Estimates, from a fitted model

TeHg0.1Cd0.9 [F-43m] is characterized by an ML-estimated thermal conductivity of 1.78 W/(m K).
Na0.75Ag0.25I is characterized by an ML-estimated E_g of 4.6 eV.
Li3CaH5 is characterized by an ML-estimated atomic volume of 9.3 Å³.
Ag5.4Cu0.6AsS5Br is characterized by an ML-estimated E_g of 1.1 eV.
Cs0.1K0.4GePb1.75Se4 is characterized by an ML-estimated E_g of 1.4 eV.
NaRuO6 (R-3) is characterized by an ML-estimated cell parameter a of 7.18 angstroms.
LiCa2ReN4 is characterized by an ML-estimated highest Γ-point phonon frequency of 1006 cm^-1.
Si0.94Mg0.06 is characterized by an ML-estimated E_g of 0.8 eV.
Rb2PdO2 is characterized by an ML-estimated E_g of 2.4 eV.
HfSbIrRu is characterized by an ML-estimated hardness H of 6.7 GPa.
Sc1.8Lu0.2O3 is characterized by an ML-estimated incompressibility of 171 GPa.
CsLiTe is characterized by an ML-estimated refractive index n of 2.12.
Cu2Ga0.06Ge0.94Se3 is characterized by an ML-estimated shear modulus of 22 GPa.
SmVS2O8 is characterized by an ML-estimated E_g of 2.8 eV.